Machine-learning estimates for possibly hypothetical materials (not first-principles results):

Crystal  Method  Remark  Work of separation [J m-2]
Tc (10-10) (P6<sub>3</sub>/mmc)/LaH<sub>2</sub> (111) (Fm-3m) interface, lattice match 2  ML-r2SCAN+rVV10  this method failed a lab check  2.54